Machine-learning estimates, not calculations

With estimated r2SCAN+rVV10, we obtain for L12 Ni3Si(100) grown on oP10-CrB4(101) a work of separation of 4.71 J/m².
Calculations on tetragonal Ti5Se4(110) grown on fcc Pd(111) with estimated r2SCAN+rVV10 yield a work of separation of 2.44 J/m².